ML-r²SCAN gives TiCu3Sn in No. 63 a lowest plasmon of 14 eV.

ML-r²SCAN predicts that MnNiScZn in No. 216 has a lowest plasmon of 14 eV.

ML-r²SCAN gives LaMn6GaGe5 in No. 187 a lowest plasmon of 16 eV.

ML-r²SCAN predicts that Sr2IrPt3 in R-3m has a lowest plasmon of 12 eV.

ML-r²SCAN predicts that DyCd2Ge2 in I4/mmm has a lowest plasmon of 13 eV.

ML-r²SCAN gives Sc3Nb6FeRu3 in No. 162 a lowest plasmon of 12 eV.

ML-r²SCAN predicts that SrScRh in P4/nmm has a lowest plasmon of 10 eV.

ML-r²SCAN gives Ba2Sr6Ga25Pd3 in No. 225 a lowest plasmon of 12 eV.

ML-r²SCAN gives Zr4Bi2AsN in No. 164 a lowest plasmon of 17 eV.

ML-r²SCAN gives Y2Ir3ZnGa4 in No. 115 a lowest plasmon of 16 eV.

ML-r²SCAN predicts that Hf6ZrIn in Amm2 has a lowest plasmon of 16 eV.

ML-r²SCAN predicts that Ta5Mo2 in No. 166 has a lowest plasmon of 21 eV.

ML-r²SCAN gives Sr6Pt23As in No. 225 a lowest plasmon of 13 eV.

ML-r²SCAN predicts that Pd5ZrSe in P4/mmm has a lowest plasmon of 13 eV.

ML-r²SCAN predicts that YTiNi2P2 in No. 194 has a lowest plasmon of 18 eV.

ML-r²SCAN gives Sc4Ir5Zn in No. 123 a lowest plasmon of 13 eV.

ML-r²SCAN gives SrCa19CuSn2Rh in No. 65 a lowest plasmon of 9 eV.

ML-r²SCAN predicts that Ti2Pd2Cd in No. 166 has a lowest plasmon of 11 eV.

ML-r²SCAN predicts that SrRhPdAu2 in P4/nmm has a lowest plasmon of 10 eV.

ML-r²SCAN gives NbIrGe in Pnma a lowest plasmon of 22 eV.

ML-r²SCAN predicts that FeAuGe4 in No. 140 has a lowest plasmon of 17 eV.

ML-r2SCAN+rVV10 gives BaRhSb2 in No. 63 a lowest plasmon of 12 eV.

ML-r²SCAN gives CaSnSb in No. 129 a lowest plasmon of 13 eV.

ML-r²SCAN predicts that RhCuB in No. 43 has a lowest plasmon of 18 eV.

ML-r²SCAN predicts that Mg7Pb2Au2 in No. 44 has a lowest plasmon of 11 eV.

ML-r²SCAN gives Ga3RhFe8 in R3m a lowest plasmon of 17 eV.

ML-r²SCAN gives MoPdGe in No. 135 a lowest plasmon of 20 eV.

ML-r2SCAN+rVV10 predicts that AsP in No. 164 has a lowest plasmon of 18 eV.

ML-r²SCAN gives La6Al5Au in Cmmm a lowest plasmon of 12 eV.

ML-r²SCAN gives CaPdCuZn in No. 160 a lowest plasmon of 8 eV.

ML-r²SCAN gives Sr4Ir2In3 in No. 12 a lowest plasmon of 11 eV.

ML-r²SCAN predicts that TaPtRh5S10 in No. 187 has a lowest plasmon of 22 eV.